Estimated by a model fitted to DFT

3C-silicon carbide, magnesium–vacancy pair moving on the silicon sublattice, 3- charge state; ML-estimated r2SCAN; migration barrier: 3.79 eV
alpha-aluminum oxide, complex of substitutional zinc on the aluminum site and substitutional sulfur on the oxygen site; ML-HSE06; binding energy (positive if they attract) (S_O(0) + Zn_Al(-1) → S_O–Zn_Al(-1)): 0.35 eV
monoclinic HfO2 (P21/c), As on O's site next to Re on Hf's site; ML-predicted HSE06; binding energy (positive if they attract) (Fermi level at the host's own trapped hole's level): -3.84 eV